| formula | theory | work per unit area to rigidly separate the interface [J/m2] |
|---|---|---|
| TiC(100)/WSi₂N₄ monolayer contact | ML-r²SCAN+rVV10 | 0.40 |